Estimates, from a fitted model

ML-estimated room-temperature thermal conductivity [W/(cm K)]:
ZnCl, 0.0277
lutetium bromide, 0.0148
Eu$_{0.2}$Sr$_{0.8}$Si$_{2}$, 0.071
Sm$_{2}$Cd$_{3}$In$_{4}$S$_{12}$, 0.0152
Cu$_{0.55}$Ag$_{0.4}$InTe$_{1.96}$P$_{0.04}$, 0.0145
Ba$_{4}$SmSbO$_{8}$, 0.0113
LiBiTe2, 0.0070
CsYS$_{2}$ (space group R$\bar{3}$m, rhombohedral), 0.0227
Cd2Sn, 0.378
SrSiAsN (space group I$\bar{4}$2d, tetragonal), 0.0427
CsAg$_{2}$Br$_{3}$, 0.00170
Gd$_{3}$Sc$_{5}$O$_{12}$, 0.0364
Y5AlS9, 0.0164
Ca$_{2}$TbN$_{2}$Cl, 0.0287
KAg$_{5}$Te$_{3}$, 0.00210
NbCu$_{3}$SeS$_{3}$, 0.0298
W$_{8}$N$_{7}$, 0.337
La$_{3}$Yb$_{3}$Sb$_{4}$, 0.0115
N0.8C0.2, 0.066
H24WC2S2N6O14, 0.0106
Zr$_{0.8}$Ti$_{0.2}$CoSb, 0.116
Na8SiSb4, 0.0107
KMg2Bi2, 0.0212
Rb2Na2MgF6, 0.0160
SiCl$_{0.7}$F$_{0.3}$O$_{0.43}$, 0.0213
Y$_{0.69}$V$_{0.92}$Sb$_{0.23}$O$_{4}$, 0.0364
InH3NCl3, 0.0140
Na$_{6}$Hf$_{2}$O$_{7}$, 0.0340
KCd(ClO$_{2}$)$_{3}$, 0.0125
Hf$_{6}$GePd$_{2}$, 0.083
Na$_{3}$AuS$_{3}$, 0.0100
Bi$_{1.84}$Sb$_{0.16}$S$_{2}$Se, 0.0069